Surrogate-model predictions

With ML-estimated r²SCAN+rVV10, we obtain for rhombohedral PdCoO₂(011̄5) deposited on tetragonal ditungsten boride (101) a W_sep of 4.3 J m⁻².

With ML-estimated r²SCAN+rVV10, we obtain for P21 HfZrO4(001) [ferroelectric hafnia (100)] on Fm-3m NaI(100) a W_sep of 0.4 J m⁻².

Calculations on cubic YZn(100) deposited on cubic yttrium dihydride (110) with ML-estimated r²SCAN+rVV10 yield a W_sep of 2 J m⁻².

With ML-estimated r²SCAN+rVV10, we obtain for rhombohedral KSmS₂(101̄4) deposited on cubic cadmium sulfide (110) a W_sep of 0.7 J m⁻².

Calculations on monoclinic Pt₃Si(110) deposited on cubic aluminum phosphide (110) with ML-estimated r²SCAN+rVV10 (remark: this method failed a lab check: work of separation) yield a W_sep of 2.2 J m⁻².

Calculations on half-Heusler ThNiSn(100) deposited on cubic carbon(111) with ML-estimated r²SCAN+rVV10 yield a W_sep of 4 J m⁻².

Calculations on monoclinic niobium diantimonide (201̄) deposited on cubic scandium dodecaboride (110) with ML-estimated r²SCAN+rVV10 yield a W_sep of 2 J m⁻².

Calculations on tetragonal lanthanum oxyfluoride (100) deposited on 4H-CdBr₂(0001) with ML-estimated r²SCAN+rVV10 yield a W_sep of 0.3 J m⁻².